Task: estimate the ML-r2SCAN+rVV10 with HSE06 band edges result for antisite Ba on the In sublattice in BaIn2Se4 (Fddd, orthorhombic) (in the growth regime where the defect forms most readily) (remark: further charges may be stable).
Answer: formation energy (EF = Eg/2) 1.82 eV

Task: estimate the ML-r2SCAN with HSE06 band edges result for Ta on Sc's site in ScTaO4 (Pnc2) (in the growth that favours it most) (remark: further charges may be stable).
Answer: formation energy (EF = Eg/2) -2.70 eV

Task: estimate the ML-r2SCAN with HSE06 band edges result for Ge on As's site in Zn2As2O7 (C2/c) (in the growth that favours it most) (remark: further charges may be stable).
Answer: formation energy (EF = Eg/2) 1.42 eV

Task: estimate the ML-r2SCAN with HSE06 band edges result for a native Sr interstitial in Sr2HfO4 (Pbam, orthorhombic) (in the growth regime where the defect forms most readily) (remark: further charges may be stable).
Answer: formation energy (EF = Eg/2) 1.74 eV